* SrCaSi(100) (Pnma)/Ba3As14(001) (P21/c) heterostructure: ML-r2SCAN+rVV10 with HSE06 band edges barrier height for holes going from SrCaSi to Ba3As14 0.9 eV
* R-3m NaScO2(0001) on Fm-3m YN(100): ML-r2SCAN+rVV10 with HSE06 band edges barrier height for holes going from NaScO2 to YN -1.1 eV
* LaYO3(100) (Pnma)/Ca4Al6O13(100) (I-43m) heterostructure: ML-r2SCAN+rVV10 with HSE06 band edges barrier height for holes going from LaYO3 to Ca4Al6O13 0.7 eV
* TaRuSb(110) (F-43m)/SrBi2Ta2O9(100) (Cmc21) heterostructure: ML-r2SCAN+rVV10 with HSE06 band edges barrier height for holes going from TaRuSb to SrBi2Ta2O9 2.6 eV
* Pm-3m TlBr(100) on R-3m RbTmO2(10-14): ML-r2SCAN+rVV10 with HSE06 band edges (remark: 4f levels left out) barrier height for holes going from TlBr to RbTmO2 0.4 eV
* HfS3(001) (P21/m)/Ag2SiS3(001) (P21/c) heterostructure: ML-r2SCAN+rVV10 with HSE06 band edges barrier height for holes going from HfS3 to Ag2SiS3 -0.8 eV
* GaF3(01-12) (R-3c)/ZnSiN2(010) (Pna21) heterostructure: ML-r2SCAN+rVV10 with HSE06 band edges barrier height for holes going from GaF3 to ZnSiN2 -3.4 eV
* Ba5Nb4O15(0001) (P-3m1)/Sr3P2O8(01-12) (R-3m) heterostructure, fit 2: ML-r2SCAN+rVV10 with HSE06 band edges barrier height for holes going from Ba5Nb4O15 to Sr3P2O8 0.5 eV
* P63/mmc InGaO3(0001) on P42/m PdS(110): ML-r2SCAN+rVV10 with HSE06 band edges barrier height for holes going from InGaO3 to PdS -1.8 eV
* Ba2ZnN2(001) (I4/mmm)/B4C(010) (Cm) heterostructure: ML-r2SCAN+rVV10 with HSE06 band edges barrier height for holes going from Ba2ZnN2 to B4C 0.7 eV
* AlP(110) (F-43m)/AgSbF6(110) (Ia-3) heterostructure: ML-r2SCAN+rVV10 with HSE06 band edges barrier height for holes going from AlP to AgSbF6 1.9 eV
* LiBr(110) (Fm-3m)/CuInS2(101) (I-42d) heterostructure, fit 2: ML-r2SCAN+rVV10 with HSE06 band edges barrier height for holes going from LiBr to CuInS2 -2.1 eV
* ZnTe(110) (F-43m)/Ca3SiO(001) (Pnma) heterostructure: ML-r2SCAN+rVV10 with HSE06 band edges barrier height for holes going from ZnTe to Ca3SiO -1.3 eV
* BaHfN2(001) (P4/nmm)/Na2SeO4(001) (Fddd) heterostructure: ML-r2SCAN+rVV10 with HSE06 band edges barrier height for holes going from BaHfN2 to Na2SeO4 4.3 eV
* Ag2O(100) (Pn-3m)/Si2N2O(100) (Cmc21) heterostructure, fit 4: ML-r2SCAN+rVV10 with HSE06 band edges barrier height for holes going from Ag2O to Si2N2O 1.5 eV
* MoSe2(0001) (P63/mmc)/PbS(110) (Fm-3m) heterostructure: ML-r2SCAN+rVV10 with HSE06 band edges barrier height for holes going from MoSe2 to PbS -0.7 eV
* NaBr(110) (Fm-3m)/B2O3(01-11) (P3121) heterostructure: ML-r2SCAN+rVV10 with HSE06 band edges barrier height for holes going from NaBr to B2O3 2.4 eV
* BaO(100) (Fm-3m)/Ta3N5(001) (Cmcm) heterostructure: ML-r2SCAN+rVV10 with HSE06 band edges barrier height for holes going from BaO to Ta3N5 -1.1 eV
* CdTe(110) (F-43m)/ZnGeN2(010) (Pna21) heterostructure: ML-r2SCAN+rVV10 with HSE06 band edges barrier height for holes going from CdTe to ZnGeN2 1.2 eV
* Ba4Ta2O9(10-12) (P63/m)/GaAs(110) (F-43m) heterostructure: ML-r2SCAN+rVV10 with HSE06 band edges barrier height for holes going from Ba4Ta2O9 to GaAs -2.6 eV
* SnO2(100) (P42/mnm)/La2O2Te(103) (I4/mmm) heterostructure: ML-r2SCAN+rVV10 with HSE06 band edges barrier height for holes going from SnO2 to La2O2Te -2.9 eV
* CsAuCl3(001) (I4/mmm)/InGaSb2(100) (P-4m2) [zincblende (110)] heterostructure: ML-r2SCAN+rVV10 with HSE06 band edges barrier height for holes going from CsAuCl3 to InGaSb2 -1.0 eV
* Rb2PtS2(001) (Immm)/Sb2Te3(0001) (R-3m) heterostructure: ML-r2SCAN+rVV10 with HSE06 band edges barrier height for holes going from Rb2PtS2 to Sb2Te3 0.1 eV
* GaSb(100) (F-43m)/TiPtSn(100) (F-43m) heterostructure: ML-r2SCAN+rVV10 with HSE06 band edges barrier height for holes going from GaSb to TiPtSn 0.4 eV
* ErAuSn(100) (F-43m)/BaS(100) (Fm-3m) heterostructure: ML-r2SCAN+rVV10 with HSE06 band edges (remark: 4f levels left out) barrier height for holes going from ErAuSn to BaS 2.9 eV
* Ga2Se3(010) (Cc)/Bi2Sn2O7(110) (Fd-3m) heterostructure: ML-r2SCAN+rVV10 with HSE06 band edges barrier height for holes going from Ga2Se3 to Bi2Sn2O7 1.9 eV
* Fm-3m NaF(100) on P63mc CdS(10-10): ML-r2SCAN+rVV10 with HSE06 band edges barrier height for holes going from NaF to CdS -3.2 eV
* P42/mnm Bi2MgO6(100) on R-3m LiCoO2(10-14): ML-r2SCAN+rVV10 with HSE06 band edges barrier height for holes going from Bi2MgO6 to LiCoO2 -0.3 eV
* Pbcn Rh2S3(100) on Fm-3m PbS(110): ML-r2SCAN+rVV10 with HSE06 band edges barrier height for holes going from Rh2S3 to PbS -0.2 eV
* LiAlGe(110) (F-43m)/BN(110) (F-43m) heterostructure: ML-r2SCAN+rVV10 with HSE06 band edges barrier height for holes going from LiAlGe to BN 3.2 eV
* ZnO(11-20) (P63mc)/SnO2(101) (P42/mnm) heterostructure: ML-r2SCAN+rVV10 with HSE06 band edges barrier height for holes going from ZnO to SnO2 0.5 eV
* Sr3P2O8(01-12) (R-3m)/LaYO3(100) (Pnma) heterostructure: ML-r2SCAN+rVV10 with HSE06 band edges barrier height for holes going from Sr3P2O8 to LaYO3 -1.0 eV